Estimates, from a fitted model

Each compound, then its ML-estimated E_g^dir [eV]
ClGeIr = 2.43
F₇FeHg₆Te₄ = 2.26
CdLa₂Se₄ = 1.97
Cs₂Fe₄In₃Se₁₅Te₃ = 1.38
Fe₂MoO₇Re₃ = 0.96
Ba₂Sb₀.₀₅C₀.₉₅ = 0.68
Ga₆RhTe₁₀ (space group #154) = 0.99
Ba₀.₆Mg₀.₄TiO₃ (space group #99) = 3.83
HSeSm = 2.08
K2PtSe2 = 2.39
Ba0.59K0.41O2 = 4.28
Cu₃O = 1.43
GdS₆Yb₃ = 1.41
Ga5SnP3Se = 1.80
Ca₂Cl₂O₇ (space group #227) = 7.58
Na₃O₄Ta = 5.28